A fitted model's guesses for known or invented materials:

Crystal & Space group & System & Method & Remark & Result \\
\hline
orthorhombic Zn₄OS₃ & Pmn2₁ & antisite S on the Zn sublattice (S_Zn), in the growth that favours it most & ML-r2SCAN with HSE06 band edges & further charges may be stable & formation energy at the VBM for charge state +1 2.6 eV \\
Ba3HfAlInSi & P2/m & - & ML-DFT-r2SCAN & - & Poisson's ratio 0.28 \\
Y6Cr3Be2Nb6F6 & I4/mmm & - & ML-DFT-r2SCAN & - & cohesion energy 5.5 eV/atom \\
rhombohedral Sc₂Pd₄AgZn & R3̄m & - & ML-DFT-r2SCAN & - & width of the hyperbolic frequency range 0.00 eV \\
tetragonal TiCu₆Sn & P4/mmm & - & ML-DFT-r2SCAN & - & degree of spin polarization of the current -4 % \\
Ca2Pd4Bi3 & Cmce & - & ML-DFT-r2SCAN & - & width of the hyperbolic frequency range 0.00 eV \\
Mg18Cd10Se11S14O3 & C2 & - & ML-r2SCAN and r2SCAN+rVV10 & - & real part of the refractive index 2.1 \\
amorphous Ge47Sb19Te34 & - & - & ML-r2SCAN+rVV10 & a learned potential made the glass & mean bond length 2.67 Å \\